# Neural-network predictions

MgRhAg2 (space group P4/mmm), Mg and Ag on each other's sites, charge: 0 | ML-DFT-r2SCAN | energy to exchange two nearby atoms: 0.45 eV
K3O4Sb (space group P4122) | ML-evGW0 | predicted band gap: 5.45 eV
a-Zr0.9Sr0.1O1.9 gate dielectric on GaN | ML-r2SCAN with hybrid band edges (remark: a learned potential made the glass; this method failed a lab check) | electron barrier: 1.50 eV
amorphous Si35B28Hf27Nb10 oxide | ML-r2SCAN+rVV10 (remark: a learned potential made the glass) | Young's modulus: 66 GPa
AgCa2LaSe7Sr3 (space group P-1) | ML-r2SCAN+rVV10 | hole mass: 1.22 m_e
CaCl8Co2Tl (space group Pc) | ML-DFT-HSE06 | electronic permittivity: 3.29
amorphous Ti0.41Lu0.24Ge0.21Se0.14 | ML-r2SCAN+rVV10 (remark: a learned potential made the glass) | Young's modulus: 95 GPa
AlBeCo (space group P4/mmm), (112)-oriented surface | ML-DFT-r2SCAN | surface energy: 2.11 J/m2
AlVO4 (space group I-4), Rh on Al's site, in the growth that favours it most | ML-r2SCAN with HSE06 band edges (remark: further charges may be stable) | formation energy with Fermi level in mid gap: 2.01 eV
Ca9Hg6In10O30 (space group C2/m) | ML-DFT-r2SCAN | static dielectric constant: 12.0
Sm11Co4In9 (space group Cmmm), In and Co on each other's sites, charge: 0 | ML-DFT-r2SCAN | energy to exchange two nearby atoms: 1.13 eV
Sr4CaCu3O9 (space group Pm-3n) | ML-DFT-HSE06 | predicted band gap: 0.00 eV